Machine-learning estimates for possibly hypothetical materials (not calculations)

compound; symmetry; functional; bare plasma frequency ωpl [eV]
Ca3Ag2Sn; Cmcm; ML-r2SCAN; 2.89
Hf2Co2Al; #71; ML-r2SCAN; 3.63